Learned estimates of DFT results for known or invented materials.

Calculations on cubic boracite Mg3B7O13Cl(110) (from the bulk band edges) with ML-r2SCAN yield an ionization potential of 8.15 eV. Calculations on CaMgRu2O6 (R3) with ML-HSE06 yield an electronic permittivity of 7.18. Calculations on amorphous Al42Ga26Se32 with ML-r2SCAN+rVV10 (remark: a learned potential made the glass) yield a Young's modulus of 66 GPa. With ML-r2SCAN+rVV10, we obtain for bilayer AgGeP2Se6 (remark: this method failed a lab check) a work of separation of 0.273 J/m². Calculations on the (101) surface of CaBi2SiO6 (Pnma) with ML-r2SCAN yield an ionization potential of 5.10 eV. Calculations on Be15MnS16 (I-43m) with ML-DD-RSH-CAM with spin-orbit coupling yield a predicted band gap of 4.35 eV. Calculations on the junction between AlxGa1−xSb (x = 0.4375) and AlSb on a (001) GaAs0.3125Sb0.6875 substrate with ML-HSE06 with spin–orbit coupling (remark: this method failed a lab check) yield an electron barrier from the first layer into the second of -0.08 eV. Calculations on Zr0.67Si0.33OxNy glass (N/(N+O) = 0.37) with ML-r2SCAN with HSE06's shift (remark: a learned potential made the glass; this method failed a lab check) yield a predicted Tauc gap of 3.57 eV. With ML-r2SCAN with HSE06 band edges, we obtain for the Y5Ge3/F-terminated diamond(001) interface (remark: this method failed a lab check) an electron barrier of 0.36 eV. Calculations on the (100) surface of LiAgAl2S4 (I-4) (from the bulk band edges) with ML-HSE06 yield an ionization potential of 7.71 eV. With ML-HSE06 with spin–orbit coupling, we obtain for the junction between CdTe and ZnxMg1−xTe (x = 0.3125) on a (001) Zn0.3125Mg0.6875Te substrate (remark: this method failed a lab check) a hole barrier from the first layer into the second of 0.56 eV. Calculations on a dilute As impurity in W (tungsten) with ML-r2SCAN yield a heat of solution from its element of 1.93 eV. With ML-r2SCAN+rVV10, we obtain for Si0.77Ti0.16Ge0.07O2 glass (remark: a learned potential made the glass) a Young's modulus of 61 GPa. With ML-r2SCAN, we obtain for amorphous As86La7Ti7 oxide (remark: a learned potential made the glass) a formation energy of -2.00 eV/atom. Calculations on the (10-10) surface of Fe2Ge (P-3m1) with ML-r2SCAN+rVV10 yield a work function of 4.67 eV. With ML-r2SCAN+rVV10, we obtain for the ML ZrS2/Mg(0001) interface a unrelaxed work of separation of 1.10 J/m².